ML estimates for known or invented materials (not simulated directly):

compound	symmetry	functional	largest frequency gap in the phonon band structure [cm⁻¹]
CuMgVO4	Imma, no. 74	ML-r²SCAN	21